Pb-doped Ir at 500 K by ML-r²SCAN => free energy of segregation to grain boundaries -1.32 eV
Se-doped Rh at 850 K by ML-r²SCAN => free energy of segregation to grain boundaries -1.07 eV
Pb-doped Ir at 900 K by ML-r²SCAN => free energy of segregation to grain boundaries -1.27 eV
P in Ir at 850 K by ML-r²SCAN => free energy of segregation to grain boundaries -1.75 eV
Li-doped Cu at 800 K by ML-r²SCAN => free energy of segregation to grain boundaries -0.23 eV
Ca-doped Ni at 750 K by ML-r²SCAN => free energy of segregation to grain boundaries -1.60 eV
Mg-doped Ti at 700 K by ML-r²SCAN => free energy of segregation to grain boundaries -0.17 eV
Se in Al at 500 K by ML-r²SCAN => free energy of segregation to grain boundaries -0.92 eV
Mg-doped Cu at 900 K by ML-r²SCAN => free energy of segregation to grain boundaries -0.44 eV
Te in Ti at 750 K by ML-r²SCAN => free energy of segregation to grain boundaries -0.44 eV
Ta-doped Au at 500 K by ML-r²SCAN => free energy of segregation to grain boundaries -0.17 eV
Ge-doped W at 400 K by ML-r²SCAN => free energy of segregation to grain boundaries -1.52 eV
C-doped Ni at 800 K by ML-r²SCAN => free energy of segregation to grain boundaries -0.80 eV
Tc-doped Ag at 500 K by ML-r²SCAN => free energy of segregation to grain boundaries -0.04 eV
Tc-doped Ag at 600 K by ML-r²SCAN => free energy of segregation to grain boundaries -0.04 eV
Re-doped Cu at 900 K by ML-r²SCAN => free energy of segregation to grain boundaries -0.26 eV
In-doped Al at 650 K by ML-r²SCAN => free energy of segregation to grain boundaries -0.50 eV
Zr-doped Rh at 400 K by ML-r²SCAN => free energy of segregation to grain boundaries -0.61 eV
Be-doped Cu at 500 K by ML-r²SCAN => free energy of segregation to grain boundaries -0.41 eV
O-doped Ag at 450 K by ML-r²SCAN => free energy of segregation to grain boundaries -0.40 eV
Y-doped Ag at 900 K by ML-r²SCAN => free energy of segregation to grain boundaries -0.36 eV
Se-doped Co at 550 K by ML-r²SCAN => free energy of segregation to grain boundaries -0.79 eV
Ga in hcp Co at 650 K by ML-r²SCAN => free energy of segregation to grain boundaries -0.17 eV
Na-doped Ta at 600 K by ML-r²SCAN => free energy of segregation to grain boundaries -1.02 eV